Estimated by a model fitted to DFT

| compound | theory | remark | work of separation [J/m²] |
|---|---|---|---|
| TaB2(10-11)/TaNi2(110) interface | ML-r2SCAN+rVV10 | - | 4.36 |
| Pd7Se4(010)/CdCN2(01-12) interface | ML-r2SCAN+rVV10 | this method failed a lab check: work of separation | 0.99 |
| TiSb2(110)/CuAu(001) interface | ML-r2SCAN+rVV10 | - | 2.62 |
| Ba3Nb2O8(0001)/CaO2H2(0001) interface | ML-r2SCAN+rVV10 | - | 0.77 |
| Nb2Se(001)/Ta2O5(111) interface | ML-r2SCAN+rVV10 | this method failed a lab check: work of separation | 0.66 |
| YMg(100)/Tb(10-10) interface | ML-r2SCAN+rVV10 | - | 2 |
| BaTe(100)/InSb(110) interface | ML-r2SCAN+rVV10 | - | 0.27 |
| tetragonal MoO2(100)/t-ZrO2(001) interface | ML-r2SCAN+rVV10 | this method failed a lab check: work of separation | 0.59 |
| F-43m ZnS(110) on P-4m2 CdZnTe2(112) [zincblende (110)] | ML-r2SCAN+rVV10 | - | 0.27 |
| Al(111)/Cr2O3(0001) interface | ML-r2SCAN+rVV10 | this method failed a lab check: work of separation | 2.75 |
| Ag(001) on a NiGe(011) substrate | ML-r2SCAN+rVV10 | this method has passed no lab check, and failed one on pairs that react | 1.96 |
| Nb2C(100)/trigonal Pr2O3(0001) interface | ML-r2SCAN+rVV10 | this method failed a lab check: work of separation | 1.85 |
| Ti6Ge5(110)/LaZn(110) interface | ML-r2SCAN+rVV10 | - | 2.49 |
| Ta2GaC(0001)/HfSi2(010) interface | ML-r2SCAN+rVV10 | - | 5.15 |
| MoSi2(101)/Dy2O2Te(101) interface | ML-r2SCAN+rVV10 | this method failed a lab check: work of separation | 1.28 |
| TaN(10-10) (P-6m2)/IrP3(100) interface | ML-r2SCAN+rVV10 | this method failed a lab check: work of separation | 0.75 |
| Y(0001) on an Al-terminated Ti2AlN(0001) substrate | ML-r2SCAN+rVV10 | this method has passed no lab check, and failed one on pairs that react | 2.78 |
| PrMg(100)/SrBr2(001) interface | ML-r2SCAN+rVV10 | this method failed a lab check: work of separation | 0.72 |
| ZrN(100)/Ho(0001) interface | ML-r2SCAN+rVV10 | - | 2.28 |
| RuB2(100)/Mg(0001) interface | ML-r2SCAN+rVV10 | - | 2.38 |
| hexagonal Co(10-10)/ScPt3(110) interface | ML-r2SCAN+rVV10 | - | 4.32 |
| LiGa(111)/Fe2O3(0001) interface | ML-r2SCAN+rVV10 | this method failed a lab check: work of separation | 2.4 |
| R-3c InF3(10-14) on I-42m Ag2BaGeS4(100) | ML-r2SCAN+rVV10 | - | 0.93 |
| P4/nmm ZrSiSe(001) on Fm-3m Yb(100) | ML-r2SCAN+rVV10 | - | 1.77 |